Compound & Space group & Functional & Result \\
\hline
Cs6Nb3AgRuF25 & Ima2 & ML-r²SCAN & hole mass 48 m_e \\
Mg3BiAs2P & P63mc & ML-r²SCAN+rVV10 & hole mass 0.5 m_e \\
C12H16N2O4 & P-1 & ML-r²SCAN+rVV10 & hole mass 7 m_e \\
SrAgPoF & P4/nmm & ML-r²SCAN+rVV10 & hole mass 0.5 m_e \\
CdIn4As4S & P42/mcm & ML-r²SCAN+rVV10 & hole mass 0.5 m_e \\
ZnAlPTe & R3m & ML-r²SCAN & hole mass 0.5 m_e \\
K3Be3PH6 & P-1 & ML-r²SCAN & hole mass 2.8 m_e \\
K2BaCuGaSi3 & Pmn21 & ML-r²SCAN & hole mass 0.8 m_e \\
NbBO4 & P4/n & ML-r²SCAN & hole mass 2.2 m_e \\
ordered Ga0.2Al0.8As & Imm2 & ML-HSE06 with spin-orbit coupling where it matters, averaged at 300 K, over all directions & mean hole mass in HSE06 0.5 mₑ \\
Zn5NiO6 & C2/m & ML-r²SCAN & hole mass 1.6 m_e \\
HoLu2GaBi2Br18 & Cm & ML-r²SCAN+rVV10 & hole mass 4 m_e \\
(NH4)2Mn5(HPO3)6·4H2O & P-1 & ML-r²SCAN+rVV10 & hole mass 29 m_e \\
ThTiS6 & Pm & ML-r²SCAN+rVV10 & hole mass 1.4 m_e \\
tribarium tungstate & P21/c & ML-r²SCAN & hole mass 5 m_e \\
Ti2MoH6I9 & C2/c & ML-r²SCAN+U+rVV10 & hole mass 3 m_e \\
LaYBr5 & P21/m & ML-r²SCAN+rVV10 & hole mass 4 m_e \\
Ba5O(VO4)3 & P63/m & ML-r²SCAN & hole mass 18 m_e \\
CuGa3O6 & R3 & ML-r²SCAN & hole mass 4 m_e \\
Li4ZnP2 & I212121 & ML-r²SCAN & hole mass 0.6 m_e \\
Mg8Mn2Ge3N14 & Pa-3 & ML-r²SCAN & hole mass 4 m_e \\
C16H14BrNO2 & P21 & ML-r²SCAN+rVV10 & hole mass 9 m_e \\
Tl2AgIn3F12 & R-3m & ML-r²SCAN & hole mass 30 m_e \\
C9H12BrN & P-1 & ML-r²SCAN+rVV10 & hole mass 8 m_e \\